compound	space group	system	theory	remark	(0/−) level relative to the valence band maximum [eV]
Pb2HgO2I2	C2/m	C on O's site	ML-DD-RSH-CAM	further charges may be stable	1.79
O₄SbYb	#2	vacancy on the antimony sublattice (V(Sb))	ML-DFT-HSE06	further charges may be stable	1.97
yttrium molybdate	#32	hydrogen interstitial (Hᵢ)	ML-r2SCAN with HSE06 band edges	further charges may be stable	4.74
BaGa2Ge2O8	P21/c	C on O's site	ML-DD-RSH-CAM	further charges may be stable	6.08
Ag₅ErS₈Sc₄Se₂	#5	vacancy on the selenium sublattice (V(Se))	ML-r2SCAN with HSE06 band edges	further charges may be stable; 4f levels left out	1.63
BeGa2GeAs4	I-42m	As vacancy	ML-r2SCAN with HSE06 band edges	further charges may be stable	0.63
As₃Ga₅S₃	#25	manganese dopant on a gallium site (Mn(Ga))	ML-r2SCAN with HSE06 band edges	further charges may be stable	0.48
B₂C₂Mg	#64	aluminum dopant on a magnesium site (Al(Mg))	ML-r2SCAN with HSE06 band edges	further charges may be stable	1.95
CrMgN₅PS₃Zn₄	#22	native nitrogen interstitial (Nᵢ)	ML-DFT-HSE06	further charges may be stable	1.43
Sr9K2Zn4O14	C2/m, No. 12	K-on-Zn antisite defect	ML-DFT-HSE06	further charges may be stable	0.79
YCuTe2	P3m1	N on Te's site	ML-DFT-HSE06	further charges may be stable	0.04
barium hexafluorohafnate	#67	aluminum dopant on a hafnium site (Al(Hf))	ML-r2SCAN with HSE06 band edges	further charges may be stable	3.15
Ba₄CrLiO₆	#63	native oxygen interstitial (Oᵢ)	ML-r2SCAN with HSE06 band edges	further charges may be stable	1.60
Ag₂GeMgSSe₃	#8	vacancy on the silver sublattice (V(Ag))	ML-r2SCAN with HSE06 band edges	further charges may be stable	0.09
Al₂As₄Sr₃	#15	magnesium dopant on an aluminum site (Mg(Al))	ML-DD-RSH-CAM	further charges may be stable	0.02
MoS₄W	#38	nitrogen dopant on a sulfur site (N(S))	ML-r2SCAN+rVV10 with HSE06 band edges	further charges may be stable	0.15
O₉Si₄Sr	#188	native silicon interstitial (Siᵢ)	ML-r2SCAN with HSE06 band edges	further charges may be stable	4.85
CsCuZrSe3	Cmcm	V on Zr's site	ML-r2SCAN+rVV10 with HSE06 band edges	further charges may be stable	0.39
As₄BeCdSn₂	#82	aluminum dopant on a tin site (Al(Sn))	ML-r2SCAN+rVV10 with HSE06 band edges	further charges may be stable	0.01
CdTe₂Zn	#115	lithium dopant on a cadmium site (Li(Cd))	ML-DFT-HSE06	further charges may be stable	0.05
Sr2ScAlO5	Ima2	As on O's site	ML-DFT-HSE06	further charges may be stable	2.31
BaSb	P-6m2	Li on Ba's site	ML-DFT-HSE06	further charges may be stable	0.06
NASICON-type As₃Hf₂NaO₁₂	-	iron dopant on a hafnium site (Fe(Hf))	ML-DFT-HSE06	further charges may be stable	1.15
Ca₁₀O₁₅Pb₂Se₃	#14	nitrogen dopant on an oxygen site (N(O))	ML-DFT-HSE06	further charges may be stable	0.91
kotoite-type trimagnesium diborate	-	nitrogen dopant on an oxygen site (N(O))	ML-r2SCAN with HSE06 band edges	further charges may be stable	2.99
CsPaPuO6	Imma	N on O's site	ML-r2SCAN with HSE06 band edges	further charges may be stable	1.60
icosahedral boron arsenide (B₆As)	-	nitrogen dopant on an arsenic site (N(As))	ML-DD-RSH-CAM	further charges may be stable	2.60
As₄Ga₄HgSe	#160	oxygen dopant on a selenium site (O(Se))	ML-DFT-HSE06	further charges may be stable	1.04
wolframite indium orthoniobate	-	titanium dopant on a niobium site (Ti(Nb))	ML-r2SCAN with HSE06 band edges	further charges may be stable	1.20
CaGeN2	Pna21	interstitial N	ML-r2SCAN with HSE06 band edges	further charges may be stable	2.15
CaMgGe2O6	C2/c	Al on Ge's site	ML-DFT-HSE06	further charges may be stable	1.27
MgO2	Pa-3	interstitial H	ML-DFT-HSE06	further charges may be stable	2.07